Surrogate-model predictions (not first-principles results):

Calculations on HgZn4Te5 (P3m1) (at 300 K) with ML-r²SCAN+rVV10 yield an isotopically pure lattice thermal conductivity of 2.79 W/mK.

With ML-r²SCAN, we obtain for MgSi3B3N5 (Ibam) (at a temperature of 300 K) an isotopically pure lattice thermal conductivity of 34 W/mK.

With ML-r²SCAN, we obtain for Sr2Ca2Sb2S (I4/mmm) a direction-averaged phonon thermal conductivity of the isotopically pure crystal at room temperature from the Boltzmann transport equation with r2SCAN of 1.93 W/mK.

Calculations on Zn3HgGe2S6O2 (C2/m) (at a temperature of 300 K) with ML-r²SCAN+rVV10 yield an isotopically pure lattice thermal conductivity of 1.79 W/mK.

Calculations on Mg2GaTaN4 (Pmn21) (temperature: 300) with ML-r²SCAN yield a direction-averaged phonon thermal conductivity of the isotopically pure crystal at room temperature from the Boltzmann transport equation with r2SCAN of 51 W/mK.

With ML-r²SCAN+rVV10, we obtain for RhAsS4 (C2/m) (at 300 K) an isotopically pure lattice thermal conductivity of 21.1 W/mK.

With ML-r²SCAN, we obtain for K2PdSnSe4 (I4/mcm) (temperature: 300) a direction-averaged phonon thermal conductivity of the isotopically pure crystal at room temperature from the Boltzmann transport equation with r2SCAN of 1.36 W/mK.

With ML-r²SCAN, we obtain for Mg3VTe2Po2 (Cmm2) (at a temperature of 300 K) an isotopically pure lattice thermal conductivity of 4.4 W/mK.

Calculations on Cs3TaO4 (P2/c) (at a temperature of 300 K) with ML-r²SCAN yield an isotopically pure lattice thermal conductivity of 0.56 W/mK.

Calculations on Sr6Ca2MgTe9 (P-3m1) (temperature: 300) with ML-r²SCAN yield a direction-averaged phonon thermal conductivity of the isotopically pure crystal at room temperature from the Boltzmann transport equation with r2SCAN of 3.09 W/mK.

Calculations on Rb2In2SiSe6 (Cc) (at a temperature of 300 K) with ML-r²SCAN yield an isotopically pure lattice thermal conductivity of 0.323 W/mK.

Calculations on H2PdC10NF5 (Pmn21) (at a temperature of 300 K) with ML-r²SCAN+rVV10 yield an isotopically pure lattice thermal conductivity of 4.2 W/mK.